* LaAuSc2Te6 (Cmc21, No. 36): ML-r2SCAN meta-GGA maximum longitudinal piezoelectric coefficient e33* 0.52 C/m2
* C17H15BrO (C2, No. 5): ML-r2SCAN meta-GGA optical reflectivity at photon energies below Eg 0.070
* Zn(HTeO4)2 (P21/c, No. 14): ML-r2SCAN meta-GGA ω_max 3342 cm-1
* MnVFe7P5Pd5 (P4/mmm): ML-r2SCAN meta-GGA spin polarization of the density of states at the Fermi level -23 %
* Rh2MoIn (P4/mmm, No. 123): ML-r2SCAN meta-GGA volume-normalised absorption cross-section of a small spherical particle in water over 400–700 nm 10.9 μm²/μm³
* Y2GeO5 (10-1)/La2Hf2O7 (110): ML-r²SCAN+rVV10 with HSE06 band edges Ec(Y2GeO5) - Ec(La2Hf2O7) -0.46 eV
* Sr8PdGa2 (C2/m, No. 12): ML-r²SCAN+rVV10 largest principal plasma frequency 1.91 eV
* SrKAg3 (Cmcm, No. 63): ML-r2SCAN meta-GGA lowest unscreened intraband plasma energy over electric-field directions 3.33 eV
* KSc2Te4 (P2/m, No. 10): ML-r2SCAN meta-GGA imaginary part of the interband dielectric function at 2 eV 4.36
* Ta6MnRu (Cmmm, No. 65): ML-r2SCAN meta-GGA imaginary part of the interband dielectric function at 2 eV 28.2
* Sr2Zn3LaGa4 (P-4m2): ML-r2SCAN meta-GGA lowest plasmon energy 12.2 eV
* SrMnIr2Mg (I-4m2, No. 119): ML-r2SCAN meta-GGA D(EF) 0.405 per eV per atom
* PoOS (P21/m, No. 11): ML-HSE06 hybrid DFT predicted direct band gap 2.14 eV
* YbCoGe (P-62m): ML-r2SCAN meta-GGA magnetic moment per atom 0.000 μB per atom
* Ac4TbFe3CoO13 (Cm, No. 8): ML-r²SCAN+U (remark: 4f levels left out) predicted direct band gap 2.20 eV
* CaZn2Se3 (Cmc21, No. 36): ML-r2SCAN meta-GGA largest energy harvesting figure of merit e31,f²/ε 2.07 GPa